# A fitted model's guesses for real and hypothetical materials (not simulated directly)

Calculations on a film of WC(10-10) (P-6m2) on TiSe2(0001) (P-3m1) with ML-r2SCAN+rVV10 yield a shortest distance across the interface of 2.63 Å.